Estimates, from a fitted model

Each compound, then its ML-estimated band gap [eV]
Gd2CoCrO6: 1.38
Na₀.₉₂Ag₀.₀₈Sb₃F₁₀: 4.30
Ba0.9Tl0.1ScAgS3: 2.12
Rb₁.₇K₀.₃Gd₄Cu₄S₉: 1.96
MnSe₀.₉₇O₀.₀₃: 3.03
RbHCl₂: 7.81
CsCd₄Al₅Te₁₂: 2.24
Sr₃Hf₃P₆N₁₆: 3.63
Tl₂Ga₂SeO₃ (No. 15): 2.45
Ba3Al0.04Au0.96Se4Cl: 1.68
Tb0.39Gd0.61Al3B4O12 (R32): 6.91
Zn₀.₅₃Mg₀.₄₇WO₄: 4.01
In₀.₁₇Ga₀.₈₃As: 1.16
SbS₀.₈IO₀.₂: 1.85
KEuTe₂O₈: 2.80
Ba₂Sr₀.₉₂Pb₀.₀₈B₂O₆: 4.74